formula & functional & remark & result \\
\hline
a-Sr0.7Be0.3O on top of GaN & ML-r2SCAN with hybrid band edges & a learned potential made the glass; this method failed a lab check & conduction band offset (Sr0.7Be0.3O1 relative to GaN) 1.37 eV \\
amorphous BeO on Ge & ML-r2SCAN with hybrid band edges & a learned potential made the glass; this method failed a lab check & conduction band offset (BeO relative to Ge) 4.18 eV \\
a-Ti0.7Al0.3O1.85 on top of 4H-SiC & ML-r2SCAN with hybrid band edges & a learned potential made the glass; this method failed a lab check & conduction band offset (Ti0.7Al0.3O1.85 relative to 4H-SiC) -0.23 eV \\
a-Ta0.6Lu0.4O2.1 on top of ML WSe2 & ML-r2SCAN with hybrid band edges & a learned potential made the glass; this method failed a lab check & conduction band offset (Ta0.6Lu0.4O2.1 relative to WSe2) 1.00 eV \\